Surrogate-model predictions

Q: What does ML-estimated r2SCAN+rVV10 give for a Nb5Ge3(110) [I4/mcm]/AuZn(110) [Pm-3m] stack?
A: The work of separation is 3.18 J/m².

Task: estimate the ML-estimated r2SCAN+rVV10 result for a LaCu2(0001) [P6/mmm]/Sn(100) [I41/amd] stack.
Answer: work of separation 1.88 J/m²

Q: What does ML-estimated r2SCAN+rVV10 give for an IrO2(100) [P42/mnm]/HfMo2(110) [Fd-3m] stack?
A: The work of separation is 5.47 J/m².

Task: estimate the ML-estimated r2SCAN+rVV10 result for a NaBr(110) [Fm-3m]/CaIr2P2(10-10) [P3221] stack.
Answer: work of separation 0.56 J/m²

Q: What does ML-estimated r2SCAN+rVV10 give for a MgPd(110) [Pm-3m]/TaNi2(001) [I4/mmm] stack?
A: The work of separation is 3.25 J/m².

Q: What does ML-estimated r2SCAN+rVV10 give for Cmcm Zr3AlN(001) on I4/mmm Bi2O2Se(103) (remark: this method failed a lab check: work of separation)?
A: The work of separation is 2.8 J/m².

Q: What does ML-estimated r2SCAN+rVV10 give for a Co2FeAl(111) [Fm-3m]/Nd2O3(0001) [P-3m1] stack (remark: this method failed a lab check: work of separation)?
A: The work of separation is 2.09 J/m².

Task: estimate the ML-estimated r2SCAN+rVV10 result for a Co(111) [Fm-3m]/Cu2ZnGeS4(110) [I-42m] stack (remark: this method failed a lab check: work of separation).
Answer: work of separation 1.34 J/m²

Q: What does ML-estimated r2SCAN+rVV10 give for a V3Sb(111) [Pm-3n]/RhSi(111) [P213] stack?
A: The work of separation is 4.92 J/m².

Task: estimate the ML-estimated r2SCAN+rVV10 result for a Mo3Si(100) [Pm-3n]/W(110) [Im-3m] stack.
Answer: work of separation 4.91 J/m²

Q: What does ML-estimated r2SCAN+rVV10 give for a Bi(0001)/KBr(110) stack (remark: this method failed a lab check: a work of adhesion's change between two substrates)?
A: The work of separation is 0.25 J/m².

Q: What does ML-estimated r2SCAN+rVV10 give for P63/mmc Be(10-10) on I-4 BPO4(100) (remark: this method failed a lab check: work of separation)?
A: The work of separation is 0.69 J/m².

Task: estimate the ML-estimated r2SCAN+rVV10 result for a Cr(110)/SrSnO3(001) stack (remark: this method failed a lab check: a work of adhesion's change between two substrates).
Answer: work of separation 3.46 J/m²

Q: What does ML-estimated r2SCAN+rVV10 give for I4/mmm In(110) on F-43m CdTe(100) (remark: this method failed a lab check: work of separation)?
A: The work of separation is 0.49 J/m².

Q: What does ML-estimated r2SCAN+rVV10 give for a Pt2Si(100) [I4/mmm]/NbGa3(001) [I4/mmm] stack?
A: The work of separation is 3 J/m².

Q: What does ML-estimated r2SCAN+rVV10 give for a Rh2P(111) [Fm-3m]/Th3N4(0001) [R-3m] stack (remark: this method failed a lab check: work of separation)?
A: The work of separation is 2.19 J/m².

Q: What does ML-estimated r2SCAN+rVV10 give for a NbTe2(20-1) [C2/m]/BaF2(110) [Fm-3m] stack (remark: this method failed a lab check: work of separation)?
A: The work of separation is 0.26 J/m².

Task: estimate the ML-estimated r2SCAN+rVV10 result for a PtSn(10-10) [P63/mmc]/Ta(110) [Im-3m] stack.
Answer: work of separation 3.1 J/m²

Task: estimate the ML-estimated r2SCAN+rVV10 result for a BiOBr(001) [P4/nmm]/Cu3NbSe4(100) [P-43m] stack.
Answer: work of separation 0.52 J/m²

Q: What does ML-estimated r2SCAN+rVV10 give for R-3m MoB2(10-14) on Fm-3m Pt(100)?
A: The work of separation is 4.58 J/m².

Q: What does ML-estimated r2SCAN+rVV10 give for a Ti2GaC(0001) [P63/mmc]/Ti(0001) [P63/mmc] stack?
A: The work of separation is 4.39 J/m².

Task: estimate the ML-estimated r2SCAN+rVV10 result for a NbIr3(111) [Pm-3m]/InSe(0001) [R3m] stack (remark: this method failed a lab check: work of separation).
Answer: work of separation 1.15 J/m²

Q: What does ML-estimated r2SCAN+rVV10 give for Fd-3m ScNi2(111) on P-3m1 Ac2O3(0001) (remark: this method failed a lab check: work of separation)?
A: The work of separation is 1.56 J/m².

Task: estimate the ML-estimated r2SCAN+rVV10 result for an YRh2(110) [Fd-3m]/Nb(110) [Im-3m] stack.
Answer: work of separation 4.39 J/m²